Machine-learning estimates, not calculations

formula, space group, system, theory, remark, result
α-Al2O3, -, scandium atom occupying an aluminum site next to interstitial chlorine, estimated HSE06, -, neutral complex dissociation energy 0.6 eV
monoclinic HfO2, P21/c, Be_Hf-V_O pair, ML-estimated HSE06, -, binding energy of the complex formed via Be_Hf(-2) + v_O(+1) → Be_Hf–v_O(-1) 1.27 eV
h-BN, P63/mmc, Zr on B's site next to interstitial K, surrogate HSE06, -, binding energy (positive if they attract) (between neutral defects) 3.08 eV
C, Fd-3m, interstitial H next to interstitial Li, ML-predicted HSE06, -, binding energy in the neutral charge state 3.76 eV
wurtzite AlN, -, gallium at a nitrogen site next to germanium substituting for aluminum, estimated HSE06, shallow levels aren't counted, ε(+5/+4) above the valence band maximum 0.35 eV
wurtzite GaN, -, Si_N-Sn_Ga pair, ML-estimated HSE06, shallow levels aren't counted, ε(+1/0) above the valence band maximum 0.89 eV
alpha-quartz SiO2, P3221, Lu_Si-Na_i pair, surrogate HSE06, shallow levels aren't counted, transition level above valence band (+1/0) 1.13 eV
rutile SnO2, P42/mnm, Na_Sn-Sn_i complex, ML-predicted HSE06, -, binding energy (positive if they attract) (Na_Sn(-3) + Sn_i(+4) → Na_Sn–Sn_i(+1)) 5.13 eV
silicon, -, 1NN complex of the Te_Si substitutional defect with an interstitial Cr atom, ML-HSE06, -, binding energy evaluated at mid-gap 0.11 eV
garnet Y3Al5O12, -, Se_O–V_O pair with charge +2, ML-predicted HSE06, -, long-range migration barrier 2.06 eV
bixbyite Y2O3, -, "extra, interstitial nitrogen atom beside hafnium replacing an yttrium atom", ML-estimated HSE06, -, equilibrium binding energy at the conduction band's bottom 0.65 eV
bixbyite In2O3, -, one Ta atom in place of a host In atom in the first coordination shell of the Cu interstitial, surrogate HSE06, -, binding energy (positive if they attract) (Ta_In(+2) + Cu_i(+1) + e⁻ → Ta_In–Cu_i(+2)) -0.37 eV
MgO, Fm-3m, "Ba migration by the vacancy mechanism, rock-salt, on Mg's site, paired with a vacancy of Mg, charge -2", ML-predicted HSE06, -, long-range migration barrier 2.56 eV
4H-SiC, -, substitutional Sc on the Si site and La at a site normally held by Si on neighbouring sites, surrogate HSE06, -, binding energy (Fermi level at the valence band's top) 0.34 eV
2H-MoS2, P63/mmc, interstitial Mn with a single O atom replacing S as its nearest neighbour, estimated HSE06, -, charge-neutral pair binding energy 0.17 eV
zinc-blende GaAs, -, nearest-neighbour pair of a single Y atom replacing Ga and an extra Be atom between lattice sites, estimated HSE06, -, defect-pair binding energy for Y_Ga(0) + Be_i(0) → Y_Ga–Be_i(0) 0.27 eV
zincite (ZnO), -, interstitial H next to interstitial Zn, estimated HSE06, -, "complex binding energy, H_i(+1) + Zn_i(+2) + 2 e⁻ → H_i–Zn_i(+1) -0.23 eV"
zinc-blende ZnSe, -, 1NN complex of substitutional In on the Zn site with a vacancy on the Se sublattice, surrogate HSE06, -, equilibrium binding energy at the valence band's top -0.8 eV
Si3N4, -, "Fe interstitial in charge state +3, β-phase", ML-predicted r2SCAN, -, migration barrier 0.35 eV
monoclinic ZrO2, -, single Y atom replacing Zr and the O_i defect on neighbouring sites, ML-predicted HSE06, shallow levels aren't counted, position of the +2/+1 level above the VBM 0.43 eV
TiO2, I41/amd, "interstitial Ga diffusion, anatase, charge +1", surrogate HSE06, -, migration barrier 0.96 eV
germanium, -, oxygen on the germanium site paired with interstitial sodium, ML-estimated HSE06, -, binding energy (Fermi level at the valence band's top) 0.31 eV
HfZrO4, Pc, "N-on-O substitution and one Ag atom in place of a host Zr atom on neighbouring sites, an ordered alloy", surrogate HSE06, shallow levels aren't counted, ε(-1/-2) above the valence band maximum 2.53 eV
monoclinic Ga2O3, -, nearest-neighbour configuration of Hf substituting for Ga and substitutional P on the O site, estimated HSE06, -, neutral binding energy 1.66 eV
rutile GeO2, -, nearest-neighbour pair of Sr substituting for Ge and interstitial Cr, estimated HSE06, shallow levels aren't counted, thermodynamic +1/0 level above the valence band 2.21 eV
"crystalline InGaZnO4, with Ga and Zn ordered in rows", -, nearest-neighbour pair of the Sc-on-In substitution and Al at a site normally held by Ga, surrogate HSE06, -, E_B (neutral) 0.01 eV
rhombohedral LaAlO3, -, 1NN complex of the F_O substitutional defect with B substituting for La, surrogate HSE06, -, reaction energy gain for B_La(0) + F_O(+1) → B_La–F_O(+1) 0.52 eV
zinc-blende GaP, -, nearest-neighbor pair of Ti on the Ga site and Ag replacing a Ga atom, ML-estimated HSE06, -, binding energy when E_F lies at mid-gap 0.7 eV